Rough figures, taken from calculations and perturbed at random.

We consider Sr on Hf's site next to interstitial H in HfO2 (Pca21) (remark: the host may rearrange around Sr_Hf–H_i(+2); the host may rearrange around Sr_Hf–H_i(+1)), for which the approximate HSE transition level above valence band (+2/+1) is 1.0 eV.
The transition level above valence band (+2/+1) for a vacancy of O next to a vacancy of O in monoclinic HfO2 (P21/c), according to approximate r²SCAN, is about 3.1 eV.
Density functional theory with approximate HSE puts the transition level above valence band (+1/0) for an interstitial Mn atom in Si at about 1.51 eV.
The approximate PBE0 transition level above valence band (-2/-3) for Mg on Al's site next to a vacancy of Al in wurtzite AlN (P63mc) (remark: Mg_Al–v_Al can rearrange into a lower defect) is 3.27 eV.
Approximate HSE | Zr-site Ta next to an interstitial H atom in monoclinic ZrO2 (P21/c) | transition level above valence band (+2/0) | about 3.8 eV
The approximate r²SCAN result for the transition level above valence band (+3/+2) of Hf on Y's site next to a vacancy of O in cubic Y2O3 (Ia-3) is 1.68 eV.
This section concerns Ca-site La next to a vacant Ca site in fluorite CaF2 (remark: the host may rearrange around La_Ca–v_Ca(+1)), whose transition level above valence band (+1/0) in approximate PBE0 is 1.5 eV.
For Ga-site Ge next to O-site N in β-Ga2O3 (C2/m) (remark: Ge_Ga–N_O(+5) is lower with its parts further apart; Ge_Ga–N_O(+5) may not be converged; the host may rearrange around Ge_Ga–N_O(+3)), we find the approximate PBE0 transition level above valence band (+5/+3) to be about 0.5 eV.
In the case of a vacant O site next to an interstitial H atom in Si2N2O (Cmc21) (remark: v_O–H_i(+3) is lower with its parts further apart; the atom fills the vacancy), the transition level above valence band (+3/+1) from approximate HSE is about 0.0 eV.
For reference, the approximate HSE transition level above valence band (-3/-4) for an oxygen–silicon divacancy in HfSiO4 (I41/amd) (remark: the host may rearrange around v_O–v_Si(-4); v_O–v_Si(-4) may not be converged; v_O–v_Si can rearrange into a lower defect) is 6.8 eV.
The value we adopt for the approximate PBE0 transition level above valence band (+1/-1) of Al-site Sn in alpha-Al2O3 (R-3c) is 6.66 eV.
Next is O-site F next to a vacant Si site in zircon (ZrSiO4) (remark: F_O–v_Si(+1) can rearrange into a lower defect; the host may rearrange around F_O–v_Si(+1); F_O–v_Si can rearrange into a lower defect), where approximate PBE0 puts the transition level above valence band (+1/0) at 1.83 eV.
Modelling P-site Se next to a vacant In site in InP (remark: Se_P–v_In(+1) can rearrange into a lower defect; Se_P–v_In can rearrange into a lower defect) with approximate HSE, one finds that the transition level above valence band (+1/0) is 0.3 eV.
Approximate r²SCAN transition level above valence band (-1/-2) for Hf-site Si next to a vacant O site in monoclinic HfO2: about 4.44 eV.
Modelling a cadmium divacancy in CdTe (remark: v_Cd–v_Cd(0) can rearrange into a lower defect; the host may rearrange around v_Cd–v_Cd(0); v_Cd–v_Cd can rearrange into a lower defect) with approximate HSE, one finds that the transition level above valence band (0/-2) is 1.13 eV.
We report the approximate PBE0 transition level above valence band (-2/-3) for O-site C next to Hf-site Sr in monoclinic HfO2 (P21/c) as 4.1 eV.
